Estimated by a model fitted to DFT

estimated r2SCAN+rVV10 gives P-3m1 SiTe2(0001) on R-3m GeSb2Te4(0001) (remark: this method failed a lab check: work of separation) a work of interfacial separation of 0.25 J m-2.
estimated r2SCAN+rVV10 predicts that P6/mmm YCo5(0001) on Cmcm Hf3AlN(001) has a work of interfacial separation of 4.11 J m-2.
estimated r2SCAN+rVV10 predicts that Sb₂Se₃(101) on top of SrF₂(110) has a work of interfacial separation of 0.22 J m-2.
estimated r2SCAN+rVV10 gives Zr₅Si₃(101̄0) on top of Tm₂O₂S(0001) (remark: this method failed a lab check: work of separation) a work of interfacial separation of 2.41 J m-2.
estimated r2SCAN+rVV10 gives WB₂(0001) on top of ZrB₁₂(110) a work of interfacial separation of 5.18 J m-2.
estimated r2SCAN+rVV10 gives MoN(101̄0) on top of YAg(100) a work of interfacial separation of 3.49 J m-2.
estimated r2SCAN+rVV10 predicts that Au(111) on top of NaNO₃(112̄0) (remark: this method failed a lab check: work of separation) has a work of interfacial separation of 0.36 J m-2.
estimated r2SCAN+rVV10 predicts that ZrSi₂(021) on top of Bi₂O₃(101̄) (remark: this method failed a lab check: work of separation) has a work of interfacial separation of 0.81 J m-2.
estimated r2SCAN+rVV10 gives a Sn(100) coating on NiGe(111) (remark: this method has passed no lab check, and failed one on pairs that react) a work of separation (WoS) of 1.35 J m-2.
estimated r2SCAN+rVV10 predicts that R-3m KLaS2(0001) on C2221 Y3TaO7(110) has a work of interfacial separation of 0.35 J m-2.
estimated r2SCAN+rVV10 gives Nb(110) on top of Rh(110) a work of interfacial separation of 5.76 J m-2.
estimated r2SCAN+rVV10 gives ScSb(100) on top of Ti(0001) a work of interfacial separation of 2.62 J m-2.